Estimates, from a fitted model

# ML-estimated lattice thermal conductivity [W/mK]; ML-estimated mean atomic volume [Å³]
Eu$_{0.7125}$Ba$_{0.2375}$Fe$_4$Sb$_{12}$: 1.55 22.8
Ta$_{0.8}$FeSb$_{0.98}$P$_{0.02}$: 8.6 17.27
Fe$_3$Si$_{0.57}$P$_{0.43}$: 6.0 11.40
AgBiTe$_{1.92}$Au$_{0.08}$: 0.379 29.5
CuIn$_{0.8}$Al$_{0.2}$Te$_2$: 3.63 29.0
Nb0.05Zr0.95B2: 57 10.19
Dy$_{0.34}$Nd$_{0.51}$Fe$_4$Sb$_{12}$: 1.10 22.3
Cu$_{1.45}$Mn$_{0.58}$N$_{0.0194}$As$_{0.9506}$: 1.40 14.64